# Properties predicted by machine learning for real and hypothetical materials (not simulated directly)

With ML-r2SCAN+rVV10, we obtain for hexagonal AlTi4N3(0001) with an orthorhombic TlF(001) overlayer (remark: this method failed a lab check) an interfacial work of separation of 2.2 J/m2.
With ML-r²SCAN, we obtain for TaPt6Al (space group Fm-3m) a formation energy per atom of -0.7 eV atom⁻¹.
Calculations on a (1 0 0)-oriented surface of Ge2CrO7 (space group C2) with ML-r²SCAN yield an ionisation energy of 8.4 eV.
With ML-r²SCAN, we obtain for Sr8PtP2 (space group C2/m) a bulk modulus B0 of 19 GPa.
Calculations on a KTa0.75Nb0.25O3/CaSnO3 heterostructure, (001) orientation, at the in-plane lattice constant of NaNbO3 with an ML model of a dielectric-dependent hybrid+SOC (remark: this method failed a lab check) yield a ΔEv (KTa0.75Nb0.25O3 relative to CaSnO3) of 0.6 eV.
Calculations on Ca3Mg2Cu (space group Cmcm) with ML-r²SCAN yield a ħω_p of 3.6 eV.
With ML-r2SCAN+rVV10 with HSE06 band edges, we obtain for Mo(110) bonded to Sr-terminated orthorhombic perovskite-type SrHfO3(101) an electron Schottky barrier of 1.8 eV.
With ML-r2SCAN+rVV10 with HSE06 band edges, we obtain for V_P in LiP3 (space group Pmn21) (remark: further charges may be stable) a (0/+) CTL above the VBM of 0.8 eV.